# Values estimated by a neural network for materials that may not exist

* Mn6CrAu (Amm2): ML-r2SCAN meta-GGA plasma energy 3.6 eV
* Hf5TaNb2Os9 (I4/mmm): ML-DFT (PBEsol) shear modulus 119 GPa
* MgAl (110) surface (Pm-3m): ML-r2SCAN meta-GGA vacuum work function 3.8 eV
* Sr3Sc10N12 (R3), neutral N vacancy, N-rich: ML-r2SCAN meta-GGA ΔE_f 2.7 eV
* Ni3Sc on an a-Al2O3 substrate: ML-r2SCAN meta-GGA (remark: a learned potential made the glass; this method failed a lab check) effective work function 4.0 eV
* crystalline TaOs on amorphous ZrO2 with 2 O/nm² between them: ML-r2SCAN meta-GGA (remark: a learned potential made the glass; this method failed a lab check) effective work function 4.1 eV
* body-centered cubic V(111)/hexagonal Ru(10-11): ML-r2SCAN+rVV10 (remark: this method failed a lab check) W_sep 6.0 J/m^2
* film of Os(0001) on antifluorite-structured Li2O(110): ML-r2SCAN+rVV10 with HSE06 band edges n-type Schottky barrier height 3.7 eV
* Ga16WGe8Se31 (010) surface (Cm): ML-r2SCAN meta-GGA IP 5.1 eV
* In5S5Br (Pmn21), at 300 K: ML-r2SCAN meta-GGA lattice thermal conductivity κ_pure of isotopically pure material 0.6 W/m·K
* NbBe3 (R-3m): ML-r2SCAN meta-GGA plasma energy 3.4 eV
* Ti2Rh2SbAs (P-1): ML-HSE06 hybrid DFT predicted VBM–CBM gap 1.3 eV
* Ba6CaZr(BO3)6 (R-3): ML-r2SCAN meta-GGA static dielectric constant κ 12
* film of CuAu(101) on monoclinic tungsten trioxide-structured WO3(001): ML-r2SCAN+rVV10 with HSE06 band edges n-type Schottky barrier height 0.3 eV
* SrMg2VO4 (P3m1): ML-r2SCAN+U predicted VBM–CBM gap 1.4 eV
* film of CuPd(110) on Si3N4(0001) (α-silicon nitride type): ML-r2SCAN+rVV10 (remark: this method failed a lab check) W_sep 2.1 J/m^2
* BiIn7Se20 (Cm): ML-r2SCAN+rVV10 and PBEsol+U electronic dielectric constant 10
* Nb3GaSi (221) surface (Cmmm): ML-r2SCAN meta-GGA vacuum work function 4.3 eV
* SrMg2O3 (Im-3m), temperature: 300: ML-r2SCAN meta-GGA r2SCAN-BTE orientationally averaged lattice thermal conductivity at 300 K in the isotopically pure limit 8 W/m·K
* InP0.9375As0.0625/Al0.8125In0.1875As heterojunction grown on In0.125Ga0.875As(001): ML-HSE06 with spin–orbit coupling (remark: this method failed a lab check) VBO (InAs0.0625P0.9375 relative to In0.1875Al0.8125As) 0.1 eV
* InGa2Se4 (Imm2): ML-r2SCAN+rVV10 (remark: without LO-TO splitting) highest optical phonon frequency at Γ 284 cm⁻¹
* a-Sn0.29As0.32Te0.39: ML-r2SCAN+rVV10 (remark: a learned potential made the glass) tensile modulus 26 GPa
* Pb2BrN2F (Pnma), V(Br) defect: ML-r2SCAN with HSE06 band edges (remark: further charges may be stable) (-1/0) acceptor level above the valence band 2.5 eV
* K6SrSi2O8 (P-1), evaluated at temperature T = 300 K: ML-r2SCAN meta-GGA lattice thermal conductivity κ_pure of isotopically pure material 1.0 W/m·K
* SrCa3Rh (Pm-3m): ML-r2SCAN meta-GGA shear modulus 13 GPa
* PdPt2Cu2 (Cmmm): ML-r2SCAN meta-GGA compression modulus 209 GPa
* Sn3PN3 (P63/m), (10-10) surface: ML-r2SCAN meta-GGA IP 5.0 eV
* film of Cu(111) on zircon-structured HfSiO4(100): ML-r2SCAN+rVV10 with HSE06 band edges n-type Schottky barrier height 2.7 eV
* BiInO3 (Pna21), O migration by the vacancy mechanism, charge: -2, path: the easiest: ML-r2SCAN on a learned potential's paths migration energy ΔE_m 0.5 eV
* crystalline W3Sn on amorphous ZrO2: ML-r2SCAN meta-GGA (remark: a learned potential made the glass; this method failed a lab check) effective work function 4.1 eV
* AgSr2InS4 (Cm): ML-r2SCAN meta-GGA effective mass of holes 0.7 mₑ
* LaAl0.75Sc0.25O3/PbTiO3 on SrTi0.25Ge0.75O3(001): an ML model of a dielectric-dependent hybrid with spin–orbit coupling (remark: this method failed a lab check) VBO (LaAl0.75Sc0.25O3 relative to PbTiO3) -1.2 eV